Machine-learning estimates, not calculations

- LaSb(100) (Fm3̄m) on a Hf₃Si₂(100) (P4/mbm) substrate: ML-predicted r²SCAN+rVV10 work of separation 1.77 J/m²
- P6/mmm La10Si8O3(10-10) on C2/c SrAl4O7(100): ML-predicted r²SCAN+rVV10 (remark: this method failed a lab check: work of separation) work of separation 1.06 J/m²
- Nb(110)/wurtzite-type ZnO(101̄0): ML-predicted r²SCAN+rVV10 (remark: this method failed a lab check: a work of adhesion's change between two substrates) work of separation 2.57 J/m²
- P-6m2 WN(0001) on Cmcm NiB(111): ML-predicted r²SCAN+rVV10 work of separation 5.63 J/m²